# Estimates from a network trained on simulations for known or invented materials (not simulated directly)

Calculations on magnesium at the aluminum position in Al7BN8 in Cm with ML-HSE06 (remark: further charges may be stable) yield a (-/0) acceptor level above the valence band of 0.95 eV.